Calculated results with some random noise added

GeO2, C_int^+2, rutile by approximate r2SCAN -> rate-limiting migration barrier (in all three dimensions) 3.71 eV